# Machine-learning estimates for materials that may not exist (not simulated directly)

We ran ML-r2SCAN+rVV10 on 1L WS2/Tl(0001) and found that its unrelaxed work of separation W_sep is 0.4 J/m2.
We ran ML-r2SCAN and HSE06 on K2CuF4 (Cmce) and found that its low-frequency dielectric constant is 6.3.
We ran ML-r2SCAN on Ti3NbGe2 (Amm2) and found that its shear modulus G is 84 GPa.
When the LaScO3/SrSnO3 heterojunction on a (001) BaHf0.25Ti0.75O3 substrate is calculated with an ML model of a dielectric-dependent hybrid with spin–orbit coupling (remark: this method failed a lab check), the valence band step from the second layer to the first layer is 0.7 eV.
When CsYGeS4 (P21) is calculated with ML-r2SCAN+rVV10, the mh* is 1.3 m0.
When a-S0.69As0.17Te0.08Si0.06 is calculated with ML-HSE06 (remark: a learned potential made the glass), the predicted band gap (tail states excluded) is 2.5 eV.
When the (110) surface of FeGaN (P4/nmm) is calculated with ML-PBEsol, the workfunction is 4.2 eV.
We ran ML-r2SCAN on a-SnZrOx (Sn:Zr = 81:19) (remark: a learned potential made the glass) and found that its low-frequency dielectric constant is 16.